Rough figures, taken from calculations and perturbed at random

Formula  Space group  System  Method  Remark  Result
wurtzite AlN  P63mc  nearest-neighbour pair of the Y_Al substitutional defect and an interstitial N atom  approximate HSE06  -  ε(+3/+2) − E_V 0.56 eV
cubic BAs  F-43m  Si_As substitution beside Be at a B site  approximate HSE06  -  defect-pair binding energy for Be_B(-1) + Si_As(-1) + h⁺ → Be_B–Si_As(-1) 0.07 eV
HfZrO4  Pc  nearest-neighbour pair of Al occupying one Hf site and the Ta_Hf substitutional defect, an ordered alloy  approximate HSE06  -  pair binding energy at total charge 0 0.37 eV
BeO  P63mc  mobile interstitial Ge in the +4 charge state, wurtzite  approximate r2SCAN  In r2SCAN another form that isn't compact lies up to 0.2 eV below the one that the barrier counts from  long-range migration barrier (in all three dimensions) 2.49 eV